ML-r2SCAN+U shifted to the HSE06 gap gives rhombohedral Rb7Fe4F15 [R-3, no. 148] a long-wavelength refractive index of 1.485.
ML-r2SCAN+U shifted to the HSE06 gap predicts that monoclinic Pt7VO16 [C2/m, no. 12] has a long-wavelength refractive index of 2.65.
ML-r2SCAN+rVV10 shifted to the HSE06 gap gives rhombohedral Ra8Sb3NBr4 [R-3m, no. 166] a long-wavelength refractive index of 2.46.
ML-r2SCAN shifted to the HSE06 gap predicts that monoclinic Rb2OsCl2F4 [C2/m, no. 12] has a long-wavelength refractive index of 1.67.
ML-r2SCAN+rVV10 shifted to the HSE06 gap predicts that monoclinic BaSr3S4 [Pm, no. 6] has a long-wavelength refractive index of 2.10.
ML-r2SCAN shifted to the HSE06 gap predicts that Ba2MgAlN3 [C2/c] has a long-wavelength refractive index of 2.40.
ML-r2SCAN shifted to the HSE06 gap predicts that orthorhombic CaZn2O3 [Immm, no. 71] has a long-wavelength refractive index of 1.97.
ML-r2SCAN+rVV10 shifted to the HSE06 gap predicts that monoclinic RuAsI6 [C2, no. 5] has a long-wavelength refractive index of 3.09.
ML-r2SCAN+U shifted to the HSE06 gap predicts that tetragonal Tl2RuF6 [I4/mmm, no. 139] has a long-wavelength refractive index of 1.79.
ML-r2SCAN shifted to the HSE06 gap predicts that tetragonal magnesium carbodiimide [I-4m2, no. 119] has a long-wavelength refractive index of 1.79.
ML-r2SCAN shifted to the HSE06 gap predicts that monoclinic scandium monosilicate [C2/c, no. 15] has a long-wavelength refractive index of 1.82.
ML-r2SCAN+rVV10 shifted to the HSE06 gap predicts that Zr2TiO6 [P21/c] has a long-wavelength refractive index of 2.20.
ML-r2SCAN shifted to the HSE06 gap gives SrAg2PbS4 [I222] a long-wavelength refractive index of 2.78.
ML-r2SCAN shifted to the HSE06 gap gives monoclinic MgFe2TeSe6 [C2/c, no. 15] a long-wavelength refractive index of 3.57.
ML-r2SCAN shifted to the HSE06 gap predicts that SrCaCd2O4 [R-3m] has a long-wavelength refractive index of 2.01.
ML-r2SCAN shifted to the HSE06 gap gives CuTiTeO6 [C2/c] a long-wavelength refractive index of 2.07.
ML-r2SCAN+rVV10 shifted to the HSE06 gap predicts that orthorhombic Tl2AgInS4 [Fddd, no. 70] has a long-wavelength refractive index of 2.93.
ML-r2SCAN+rVV10 shifted to the HSE06 gap gives tetragonal Sr2SeO [P4/nmm, no. 129] a long-wavelength refractive index of 2.07.
ML-r2SCAN shifted to the HSE06 gap predicts that rhombohedral ZrWMoSe8 [R3, no. 146] has a long-wavelength refractive index of 3.45.
ML-r2SCAN+rVV10 shifted to the HSE06 gap gives tetragonal Ca3Zn3Hg6Te8Se4 [P4_2/mmc, no. 131] a long-wavelength refractive index of 3.00.
ML-r2SCAN+rVV10 shifted to the HSE06 gap predicts that monoclinic K3CaTl3I8 [P2/m, no. 10] has a long-wavelength refractive index of 1.98.
ML-r2SCAN shifted to the HSE06 gap gives cubic In3Al5O12 [Ia-3d, no. 230] a long-wavelength refractive index of 1.85.
ML-r2SCAN shifted to the HSE06 gap predicts that monoclinic LiPr4TaIr2O12 [P2_1/c, no. 14] has a long-wavelength refractive index of 2.27.
ML-r2SCAN+rVV10 shifted to the HSE06 gap predicts that monoclinic KCdYBr6 [P2_1, no. 4] has a long-wavelength refractive index of 1.82.
ML-r2SCAN+rVV10 shifted to the HSE06 gap predicts that orthorhombic Cs2LiVS4 [Fddd, no. 70] has a long-wavelength refractive index of 2.07.
ML-r2SCAN+U shifted to the HSE06 gap predicts that CsAgMn2Br6 [R3] has a long-wavelength refractive index of 1.92.
ML-r2SCAN shifted to the HSE06 gap gives monoclinic Ca3(SeO3)2Br2 [C2, no. 5] a long-wavelength refractive index of 1.81.
ML-r2SCAN shifted to the HSE06 gap predicts that orthorhombic RbNa2AlH6 [Pnnm, no. 58] has a long-wavelength refractive index of 1.71.
ML-r2SCAN+rVV10 shifted to the HSE06 gap predicts that BeSe [P63/m] has a long-wavelength refractive index of 2.21.
ML-r2SCAN+rVV10 shifted to the HSE06 gap predicts that monoclinic Mn3Be2Cd2Te2S5 [Cc, no. 9] has a long-wavelength refractive index of 2.47.
ML-r2SCAN+U shifted to the HSE06 gap gives tetragonal CoAuF6 [I4/mmm, no. 139] a long-wavelength refractive index of 1.69.
ML-r2SCAN+rVV10 shifted to the HSE06 gap predicts that monoclinic C9H7NO2 [P2_1/c, no. 14] has a long-wavelength refractive index of 1.89.